Within an ML model of a learned potential, amorphous tantalum silicon titanium oxynitride (Ta0.49Si0.39Ti0.12O1.578N0.445) is found to have a density of 5.13 g/cm³.
Within ML-HSE06, RuSnF7 [P21/c] is found to have a predicted band gap of 2.64 eV.
The (101) surface of CoAlSn [Pnma] was studied in ML-r2SCAN, where its work function equals 4.35 eV.
Within ML-r2SCAN, InMgLiTe3 [P-1, triclinic] is found to have a mean lattice thermal conductivity with one isotope of each element at 300 K by the Boltzmann equation in r2SCAN of 2.62 W/(m K).
β-Ga2O3/β-Al1.25Ga0.75O3 on β-Al0.75Bi0.25GaO3(001) was studied in an ML model of a dielectric-dependent hybrid with spin–orbit coupling (remark: this method failed a lab check), where its electron barrier from the first layer into the second equals 1.15 eV.
the InGaAs (In fraction 0.5625)–InGaAs (In fraction 0.6875) heterointerface, coherently strained to (110)-oriented GaAs was studied in ML-HSE06 with spin–orbit coupling (remark: this method failed a lab check), where its electron barrier from the first layer into the second equals -0.10 eV.
Within ML-r²SCAN+rVV10, a Bi2Al4O9(100)/Pd20Te7(11-20) stack, lattice match 2 (remark: this method failed a lab check) is found to have a work of separation of 0.98 J/m².
C10H9F3O2 [Cmm2, orthorhombic] was studied in ML-r²SCAN+rVV10, where its electron effective mass equals 5.6 electron masses.